{"compound": "Zn", "space_group": "P6/mmm, no. 191", "system": "dilute Cu solute", "method": "ML-r²SCAN", "heat of solution ΔH_sol from the pure element [eV]": 0.15}
{"compound": "Ag", "space_group": "I4/mmm, no. 139", "system": "dilute Mn solute", "method": "ML-r²SCAN", "heat of solution ΔH_sol from the pure element [eV]": 0.16}